Surrogate-model predictions

estimated r2SCAN run on SnO (P4/nmm), +4 state of the Si interstitial, tetragonal finished: rate-limiting migration barrier = 1.39 eV
ML-r2SCAN run on zinc-blende CdTe, P in interstitial configuration [+3] finished: diffusion barrier = 1.17 eV
ML-predicted HSE06 run on SiC (P63mc), La substituting Si and migrating via a Si vacancy, q = -1, 4H finished: hopping barrier for long-range diffusion = 4.95 eV
ML-r2SCAN run on LiTaO3 (R3c), Sn interstitial [+2], rhombohedral finished: rate-limiting migration barrier = 1.8 eV
ML-r2SCAN run on Co (P63/mmc), vacancy-mediated lanthanum diffusion, hcp, on Co's site, paired with a vacancy of Co finished: energy barrier for diffusion (excluding formation) = 1.5 eV
estimated HSE06 run on Si, interstitially diffusing Cr [+3], diamond-cubic finished: kinetic barrier to long-range diffusion = 1.3 eV
estimated HSE06 run on YF3, vacancy-assisted Ga on F sites (with V_F), q = +5, orthorhombic finished: migration barrier = 2.04 eV
estimated r2SCAN run on ZnSe (F-43m), mobile interstitial Ti [+3], zinc-blende finished: migration energy = 1.4 eV